Surrogate-model predictions

ML-predicted r2SCAN+rVV10 run on P63/mmc Nb2AlC(10-10) grown on P21/m Pt6Si5(001) finished: work of separation = 2.66 J/m^2
ML-predicted r2SCAN+rVV10 run on I4/mcm W2B(001) grown on Fm-3m LiBr(100) (remark: this method failed a lab check: work of separation) finished: work of separation = 0.52 J/m^2
ML-predicted r2SCAN+rVV10 run on Pm-3m Ti3AlC(100) grown on C2/m Al2O3(100) (remark: this method failed a lab check: work of separation) finished: work of separation = 2.16 J/m^2
ML-predicted r2SCAN+rVV10 run on Fm-3m CoSi2(111) grown on R-3c AlF3(0001) (remark: this method failed a lab check: work of separation) finished: work of separation = 0.51 J/m^2